Estimates for ideal, clean interfaces

At the ML-predicted r2SCAN+rVV10 level, an α-W (100)/Nb$_{2}$Se (001) junction shows a work of separation of 2.9 J/m².
According to ML-predicted r2SCAN+rVV10, a Ti$_{2}$InN (10$\bar{1}$0)/TiB$_{2}$ (10$\bar{1}$1) junction has a work of separation of 2.02 J/m².
According to ML-predicted r2SCAN+rVV10, a Mg$_{3}$Sb$_{2}$ (0001)/AlP (100) junction has a work of separation of 1.38 J/m².
According to ML-predicted r2SCAN+rVV10, a BiPO$_{4}$ (10$\bar{1}$0)/Ag$_{2}$GeS$_{3}$ (100) junction has a work of separation of 0.4 J/m².
According to ML-predicted r2SCAN+rVV10, a cubic CdS (100)/MgS (100) junction has a work of separation of 0.43 J/m².
According to ML-predicted r2SCAN+rVV10, an YbIn (111)/ScAs (100) junction has a work of separation of 1.35 J/m².
At the ML-predicted r2SCAN+rVV10 level, Tl (0001)/GeO$_{2}$ (110) (rutile structure) (remark: this method failed a lab check: a work of adhesion's change between two substrates) shows a work of separation of 0.74 J/m².
According to ML-predicted r2SCAN+rVV10, Pm-3m RbGeI3(100) on I-4 Cu2ZnSnSe4(001) has a work of separation of 0.4 J/m².